Estimates, from a fitted model

Take the ML-estimated thermal conductivity κ of Al2AgSe4 to be 0.58 W/m·K.
In what follows, the ML-estimated thermal conductivity of strontium thioaluminate is taken as 1.8 W m⁻¹ K⁻¹.
NdNiAs has an ML-estimated thermal conductivity λ of 299 W/(m K).
Table 1. Selected properties of Si0.8Ge0.2C. ML-estimated thermal conductivity: 56 W/mK
AlGe2HO6 features an ML-estimated total thermal conductivity of 0.094 W/(cm K).
Typical ML-estimated thermal conductivity of Yb(MnSb3)4: 1.86 W/(m K)